Calculated results with some random noise added

When a substitutional Bi dopant neighboring a substitutional C dopant in diamond cubic silicon is calculated with approximate HSE06, the E_b (energy cost of separating the pair) for neutral pair from neutral constituents is 0.29 eV.